Machine-learning estimates, not calculations

1. Pbcn W2C(010) on Pnma Ni2Ge(101): ML-r2SCAN+rVV10 work of separation 4.2 J/m²
2. La2O3(0001) [P-3m1] with a MgGeAs2(110) [I-42d] overlayer: ML-r2SCAN+rVV10 work of separation 0.8 J/m²